ML-r2SCAN+rVV10 predicts that SrMoP (P4/nmm, no. 129) has an interband ε2 at 1 eV of 12.0. ML-r2SCAN+rVV10 shifted to the HSE06 gap predicts that C₆Na₈IN₃O₂ (P-1, no. 2) has a direct optical absorption coefficient α at λ = 589 nm of 0.0 per μm. ML-r2SCAN+rVV10 shifted to the HSE06 gap gives Cd(SeH)Br (P6₃mc, no. 186) a constringence of 15.4. ML-r2SCAN gives AcSi₆ (Cmcm, no. 63) a characteristic Debye temperature Θ of 393 K. ML-r2SCAN with HSE06 band edges predicts that N_O in Y₂O₃ (Pnma, no. 62) (in the growth that favours it most) (remark: further charges may be stable) has an E_f(q = +2, EF = E_VBM) of -1.30 eV. ML-r2SCAN+rVV10 predicts that Pm-3m VRh3(100) on Fm-3m NaF(100) has an interface dipole potential step ΔV of 3.06 eV. ML-r2SCAN predicts that CaLaRh2 (Fm-3m) has a plasmonic quality factor −ε1/ε2 at 633 nm of 0.23. ML-r2SCAN predicts that TlPt₂AuSe₄ (R-3m, no. 166) has a net magnetization of 0.000 μ_B/atom. ML-r2SCAN+U predicts that Ba₄LaTi₅O₁₅ (C2/m, no. 12) has a longitudinal sound velocity of 7.27 km/s. ML-r2SCAN with spin–orbit coupling gives AgPbBiTe₃ (P3m1, no. 156) a spin-splitting coefficient αVB of 0.7340 eV Å. ML-r2SCAN predicts that the (111) face of HfAs₂O₇ (Pa-3, no. 205) (from the bulk band edges) has a conduction band minimum below the vacuum level of 4.17 eV. ML-HSE06 gives As₃Ru₄S₃O₁₂ (P3m1, no. 156) an E(lowest non-FM order) − E(FM) of -2 meV per magnetic atom.